{"compound": "rhombohedral SrAl2Te2S2", "space_group": "R-3m, #166", "method": "ML-r²SCAN+rVV10", "frequency of the uppermost LO branch as q → 0 [1/cm]": 511}
{"compound": "TlCo3(TeO3)2F6", "space_group": "R3m", "method": "ML-r²SCAN+U", "frequency of the uppermost LO branch as q → 0 [1/cm]": 838}
{"compound": "monoclinic CaBi2MoN5", "space_group": "Cm, #8", "method": "ML-r2SCAN", "frequency of the uppermost LO branch as q → 0 [1/cm]": 944}
{"compound": "monoclinic BaCa2F6", "space_group": "C2/m, #12", "method": "ML-r2SCAN", "frequency of the uppermost LO branch as q → 0 [1/cm]": 477}
{"compound": "tetragonal BaMoO4", "space_group": "I41/amd, #141", "method": "ML-r2SCAN", "frequency of the uppermost LO branch as q → 0 [1/cm]": 925}
{"compound": "rhombohedral Sc(IO3)3", "space_group": "R-3, #148", "method": "ML-r²SCAN+rVV10", "frequency of the uppermost LO branch as q → 0 [1/cm]": 868}
{"compound": "SrMgMnF6", "space_group": "P312", "method": "ML-r²SCAN+U", "frequency of the uppermost LO branch as q → 0 [1/cm]": 513}
{"compound": "monoclinic Lu2Hf2O7", "space_group": "C2/m, #12", "method": "ML-r2SCAN", "frequency of the uppermost LO branch as q → 0 [1/cm]": 900}
{"compound": "rhombohedral AgSmCoNbO6", "space_group": "R-3m, #166", "method": "ML-r²SCAN+U", "frequency of the uppermost LO branch as q → 0 [1/cm]": 802}
{"compound": "RaY6Si3B6O24F2", "space_group": "P3m1", "method": "ML-r2SCAN", "frequency of the uppermost LO branch as q → 0 [1/cm]": 1259}
{"compound": "trigonal Cr3SnMo2O9", "space_group": "P3, #143", "method": "ML-r2SCAN", "frequency of the uppermost LO branch as q → 0 [1/cm]": 695}
{"compound": "Li3PoGe2Pt2F13", "space_group": "C2/m", "method": "ML-r²SCAN+rVV10", "frequency of the uppermost LO branch as q → 0 [1/cm]": 641}
{"compound": "hexagonal La5Ce3Am2Te4H10S6", "space_group": "P-6m2, #187", "method": "ML-r2SCAN", "frequency of the uppermost LO branch as q → 0 [1/cm]": 1160}
{"compound": "In2Te2Se", "space_group": "I41md", "method": "ML-r²SCAN+rVV10", "frequency of the uppermost LO branch as q → 0 [1/cm]": 237}
{"compound": "ScGa3N4", "space_group": "Cm", "method": "ML-r2SCAN", "frequency of the uppermost LO branch as q → 0 [1/cm]": 750}
{"compound": "DyAlO3 perovskite", "method": "ML-r²SCAN+U", "frequency of the uppermost LO branch as q → 0 [1/cm]": 765}
{"compound": "NaHoTe2", "space_group": "R-3m", "method": "ML-r²SCAN+rVV10", "frequency of the uppermost LO branch as q → 0 [1/cm]": 185}
{"compound": "hexagonal Tb4NO3Cl3", "space_group": "P63mc, #186", "method": "ML-r2SCAN", "frequency of the uppermost LO branch as q → 0 [1/cm]": 682}
{"compound": "trigonal RhSi2S(PS4)3", "space_group": "P321, #150", "method": "ML-r2SCAN", "frequency of the uppermost LO branch as q → 0 [1/cm]": 659}
{"compound": "monoclinic SrMnP2O7", "space_group": "P21/c, #14", "method": "ML-r²SCAN+U", "frequency of the uppermost LO branch as q → 0 [1/cm]": 1213}
{"compound": "monoclinic GdMoO4Cl", "space_group": "C2/m, #12", "method": "ML-r2SCAN", "frequency of the uppermost LO branch as q → 0 [1/cm]": 989}
{"compound": "tetragonal Li2Fe2SO", "space_group": "I4/mmm, #139", "method": "ML-r2SCAN", "frequency of the uppermost LO branch as q → 0 [1/cm]": 579}
{"compound": "CsY10AgSe16", "space_group": "P21/c", "method": "ML-r2SCAN", "frequency of the uppermost LO branch as q → 0 [1/cm]": 252}
{"compound": "FrLa2CuSe4", "space_group": "Cmcm", "method": "ML-r²SCAN+rVV10", "frequency of the uppermost LO branch as q → 0 [1/cm]": 213}
{"compound": "monoclinic Y5AgSe8", "space_group": "C2/m, #12", "method": "ML-r2SCAN", "frequency of the uppermost LO branch as q → 0 [1/cm]": 247}
{"compound": "monoclinic NaGeO(AsO4)", "space_group": "C2/c, #15", "method": "ML-r2SCAN", "frequency of the uppermost LO branch as q → 0 [1/cm]": 935}
{"compound": "hexagonal SrScSi4N7", "space_group": "P63mc, #186", "method": "ML-r²SCAN+rVV10", "frequency of the uppermost LO branch as q → 0 [1/cm]": 1088}
{"compound": "orthorhombic KLiIn3Ag4PS10", "space_group": "Pmm2, #25", "method": "ML-r2SCAN", "frequency of the uppermost LO branch as q → 0 [1/cm]": 541}
{"compound": "Mg2IrO4(SeO3)", "space_group": "P21", "method": "ML-r2SCAN", "frequency of the uppermost LO branch as q → 0 [1/cm]": 917}
{"compound": "monoclinic CsUO3Br", "space_group": "P21/m, #11", "method": "ML-r2SCAN", "frequency of the uppermost LO branch as q → 0 [1/cm]": 881}
{"compound": "monoclinic NaMoP2O7", "space_group": "P21/c, #14", "method": "ML-r²SCAN+U", "frequency of the uppermost LO branch as q → 0 [1/cm]": 1266}
{"compound": "orthorhombic Na2BaBeI6", "space_group": "Cmc21, #36", "method": "ML-r2SCAN", "frequency of the uppermost LO branch as q → 0 [1/cm]": 437}